Task: estimate the ML model of the study of a defect (r²SCAN, against HSE06's band edges, with one trapped carrier's self-interaction removed) result for H at an interstitial site in InB3O6 (space group C2, monoclinic) (remark: further charges may be stable).
Answer: formation energy of the defect with the Fermi level at mid-gap, under growth conditions that favour it 0.6 eV